Learned estimates of DFT results.

Within ML-r2SCAN, a neutral ruthenium vacancy (VRu) in Nb5Ru4Sn4 in I4/m, tetragonal (Ru-rich conditions) is found to have a formation energy without structural relaxation of 1.8 eV.
Within ML-r2SCAN, Na3ZrF7 in Cm is found to have a hole Fröhlich coupling constant of 20.
Within ML-r2SCAN+U shifted to the HSE06 gap, Cs3Zn2PdF9 in P3121 is found to have a refractive index at 589 nm (E ⊥ c) of 1.6.
Within ML-r2SCAN, Ir2BeRh9 in P4/mmm, tetragonal is found to have a saturation magnetic polarisation Js of 0.04 T.
Within ML-r2SCAN, Ba8Sr12V6Ag9Sb5 in P4/m, tetragonal (remark: probably metallic, and in good metals electrons carry most of the heat) is found to have a minimum phonon thermal conductivity of 0.36 W m⁻¹ K⁻¹.
Within ML-r2SCAN+rVV10, the W2B (001) (I4/mcm)/GeTe (100) (Fm-3m) interface is found to have an interfacial dipole of 0.8 eV.
Cr5Sn in P-62m, hexagonal was studied in ML-r2SCAN, where its magnitude of the spin polarization at the Fermi level equals 2 %.
Rb3Ca2ThSe6 in P2_1, monoclinic was studied in ML-r2SCAN+rVV10, where its atomisation energy per atom equals 4.3 eV atom⁻¹.
Silver substituting for lanthanum (AgLa) in BaLa2O4 in Fd-3m, cubic (at the allowed chemical potentials that minimize its formation energy) was studied in ML-r2SCAN with HSE06 band edges (remark: further charges may be stable), where its defect formation energy at the valence band maximum (q = +1) equals 1.7 eV.
Within ML-r2SCAN+U, BaMn(PO4)BrF in P2_1/c, monoclinic is found to have an electron effective mass along c of 3 m_0.
Ba4AlOF9 in R-3, rhombohedral was studied in ML-r2SCAN, where its vibrational Helmholtz free energy at 50 K equals 43 meV/atom.
Within ML-r2SCAN+rVV10, Nb (110) in contact with BaO (001) (rock salt type) (remark: this method failed a lab check) is found to have a Wad (capped at 2γ_metal) of 1.2 J/m².
Ra3Ir2O9 in R-3c was studied in ML-r2SCAN shifted to the HSE06 gap, where its refractive index at 589 nm equals 2.7.
Within ML-r2SCAN shifted to the HSE06 gap, BiBV2O8 in P-3m1, trigonal is found to have a refractive index at 589 nm (E ⊥ c) of 2.2.
KTeOF5 in P4/nmm, tetragonal was studied in ML-r2SCAN shifted to the HSE06 gap, where its direct-transition absorption onset at α = 1 × 10⁴ cm⁻¹ equals 5.7 eV.
Ti14Fe7Ni42MoRu3 in C2/m, monoclinic was studied in ML-r2SCAN, where its E-modulus equals 243 GPa.